Machine-learning estimates, not calculations

According to surrogate r2SCAN+rVV10, La (001) bonded to β-NaFeO2-type LiGaO<sub>2</sub> (010) (remark: this method failed a lab check: a work of adhesion's change between two substrates) has an interfacial work of separation of 2.2 J m⁻².

According to surrogate r2SCAN+rVV10, FeNi<sub>3</sub> (110) [Pm-3m] grown on InF<sub>3</sub> (01-12) [R-3c] (remark: this method failed a lab check: work of separation) has an interfacial work of separation of 1.3 J m⁻².

At the surrogate r2SCAN+rVV10 level, Sn (100) bonded to β-NaFeO2-type LiGaO<sub>2</sub> (010) (remark: this method failed a lab check: a work of adhesion's change between two substrates) shows an interfacial work of separation of 0.9 J m⁻².

According to surrogate r2SCAN+rVV10, I-42m V3S(110) on R-3m KLaTe2(10-14) (remark: this method failed a lab check: work of separation) has an interfacial work of separation of 0.9 J m⁻².

At the surrogate r2SCAN+rVV10 level, Pm-3m YbPd(110) on P4132 Ta3Al2C(110) shows an interfacial work of separation of 3 J m⁻².

According to surrogate r2SCAN+rVV10, Fd-3m LaNi2(100) on Pm-3m YPt3(100) has an interfacial work of separation of 3.8 J m⁻².

According to surrogate r2SCAN+rVV10, Ru(0001) on Ti-ended Ti5Si3(0001) (Mn5Si3 structure) (remark: this method has passed no lab check, and failed one on pairs that react) has an interfacial work of separation of 4.8 J m⁻².

At the surrogate r2SCAN+rVV10 level, HfTe<sub>3</sub> (001) [P2<sub>1</sub>/m] grown on LaInO<sub>3</sub> (001) [Pnma] (remark: this method failed a lab check: work of separation) shows an interfacial work of separation of 0.6 J m⁻².